1. Ba<sub>4</sub>LaPrTl<sub>2</sub>S<sub>10</sub> (Cmc2<sub>1</sub>), temp. 300 K: ML-r2SCAN+rVV10 κ<sub>L</sub> along c 0.83 W/m-K
2. Hg<sub>3</sub>AsS<sub>4</sub>Br (P6<sub>3</sub>mc): ML-r2SCAN+rVV10 shifted to the HSE06 gap absorption threshold for vertical transitions at α = 10 μm⁻¹ 3.15 eV
3. SrZn<sub>2</sub>V<sub>2</sub>O<sub>8</sub> (P2<sub>1</sub>/c): ML-DFT (r2SCAN) electron DOS mass m<sub>de</sub> 9.3 m_0
4. Ti<sub>3</sub>Mn<sub>2</sub>Zn<sub>4</sub>Sn<sub>3</sub> (I4/mmm): ML-DFT (r2SCAN) absorptive part of the interband relative permittivity at 2 eV 20.1